{"compound": "Hf-Pt-Au compound HfPt6Au", "space_group": "#123", "method": "ML-r²SCAN", "plasma frequency [eV]": 4.94}
{"compound": "cesium manganese bismuth sulfide CsMnBiS4", "space_group": "#74", "method": "ML-r²SCAN", "remark": "without LO-TO splitting", "highest zone-center phonon [cm⁻¹]": 338}
{"compound": "PbTiRh2", "space_group": "P-3m1", "method": "ML-r2SCAN+rVV10", "estimated band gap [eV]": 0.00}
{"compound": "PrTlHgTe4S", "space_group": "#125", "method": "ML-r²SCAN", "formation energy [eV per atom]": -0.73}
{"compound": "a-SiGeGaTiOx (Si:Ge:Ga:Ti = 67:19:7:7)", "method": "ML-r2SCAN+rVV10", "remark": "a learned potential made the glass", "formation energy [eV/atom]": -2.69}
{"compound": "W6Ni16Si7", "space_group": "Fm-3m", "method": "ML-r²SCAN", "phonon-limited resistivity at 300 K [μΩ cm]": 92}
{"compound": "yttrium scandium cobalt silicide YScCo6Si4", "space_group": "#40", "method": "ML-r²SCAN", "estimated band gap [eV]": 0.00}
{"compound": "Nb7Co4Pb4SO32", "space_group": "#9", "method": "ML-HSE", "estimated band gap [eV]": 1.83}
{"compound": "a-Nd2O3 on top of Ga2AsSb", "method": "ML-r2SCAN with hybrid band edges", "remark": "a learned potential made the glass; this method failed a lab check; 4f levels left out", "electron barrier [eV]": 2.17}
{"compound": "a-InSiOx (In:Si = 52:48)", "method": "ML-r2SCAN+rVV10", "remark": "a learned potential made the glass", "Young's modulus [GPa]": 85}
{"compound": "AgBiPtS3", "space_group": "P212121", "system": "Ag and Bi on each other's sites, charge: 0", "method": "ML-r2SCAN+rVV10", "energy to exchange two nearby atoms [eV]": 0.84}
{"compound": "indium aluminum molybdenum oxide InAlMoO6", "space_group": "#102", "method": "ML-DD-r2SCANH with spin-orbit coupling", "estimated band gap [eV]": 2.95}
{"compound": "Ti2Cu2GeSiAs2", "space_group": "#115", "method": "ML-r²SCAN", "shear modulus [GPa]": 78}
{"compound": "AgHP2O6", "space_group": "C2/c", "method": "ML-GW (G₀W₀@r2SCAN)", "estimated band gap [eV]": 5.85}
{"compound": "thallium niobium sulfide Tl3NbS4", "space_group": "#217", "system": "(100) face, from the bulk band edges", "method": "ML-r2SCAN+rVV10", "ionization energy [eV]": 6.34}
{"compound": "Ni2B contact on CdTe (001)", "method": "ML-r2SCAN with HSE06 band edges", "remark": "this method failed a lab check", "electron barrier [eV]": 0.49}
{"compound": "LaAgP2Se6 bilayer", "method": "ML-r2SCAN+rVV10", "remark": "this method failed a lab check", "work of separation [J/m²]": 0.261}
{"compound": "a-La-Al-O-N (cation ratio La:Al = 92:8, N/(N+O) = 0.1)", "method": "ML-r2SCAN+rVV10", "remark": "a learned potential made the glass", "formation energy [eV/atom]": -3.37}
{"compound": "La2CrFe20RhO29", "space_group": "I4/mmm", "method": "ML-r2SCAN+U", "electron effective mass [electron masses]": 4.6}
{"compound": "a-Si-Al-Zr-O-N (cation ratio Si:Al:Zr = 59:22:19, N/(N+O) = 0.89)", "method": "ML-r2SCAN+rVV10", "remark": "a learned potential made the glass", "Young's modulus [GPa]": 208}
{"compound": "β-Al0.5In0.25Ga1.25O3/β-Al0.5In0.5GaO3 on β-Al0.75Ga1.25O3(001)", "method": "an ML model of a dielectric-dependent hybrid with spin–orbit coupling", "remark": "this method failed a lab check", "hole barrier from the first layer into the second [eV]": -0.19}
{"compound": "a-Ca0.9Ge0.1O1.1 on top of 4H-SiC", "method": "ML-r2SCAN with hybrid band edges", "remark": "a learned potential made the glass; this method failed a lab check", "electron barrier [eV]": -0.55}
{"compound": "film of B1 KI (110) on cubic Mg2Sn (110), fit 2", "method": "ML-r2SCAN+rVV10 with HSE06 band edges", "valence offset (film less substrate) [eV]": -3.84}
{"compound": "AgCrHfS4", "space_group": "Imma", "method": "ML-r²SCAN", "estimated band gap [eV]": 1.03}
{"compound": "film of monoclinic Ag2SiS3 (001) on cubic CuI (100)", "method": "ML-r2SCAN+rVV10 with HSE06 band edges", "valence offset (film less substrate) [eV]": -1.07}
{"compound": "BAl3Sb4", "space_group": "P-43m", "system": "Pd on Al's site", "method": "an ML model of the study of a defect (r2SCAN+rVV10, against HSE06's band edges)", "remark": "further charges may be stable", "defect's formation energy in mid-gap, under the growth that favours it [eV]": 2.57}
{"compound": "Rh-Zn-Ca compound Rh5ZnCa6", "space_group": "#71", "method": "ML-r²SCAN", "estimated band gap [eV]": 0.00}
{"compound": "Te2MoO7", "space_group": "Pmn21", "method": "ML-r2SCAN and r2SCAN+rVV10", "static dielectric constant": 16.4}
{"compound": "monoclinic Sr2Ru3O10 (100) deposited on hexagonal BeO (10-10)", "method": "ML-r2SCAN+rVV10 with HSE06 band edges", "remark": "this method failed a lab check", "electron barrier [eV]": 5.58}
{"compound": "sodium copper hydride Na3Cu2H6", "space_group": "#139", "method": "ML-r²SCAN", "shear modulus [GPa]": 27.0}
{"compound": "a-In–Ge–Sb–Se (5 at.% In, 34 at.% Ge, 17 at.% Sb and 44 at.% Se)", "method": "ML-r²SCAN", "remark": "a learned potential made the glass", "static dielectric constant": 24.8}
{"compound": "amorphous Zr14Se86", "method": "ML-r2SCAN+rVV10", "remark": "a learned potential made the glass", "Young's modulus [GPa]": 17.1}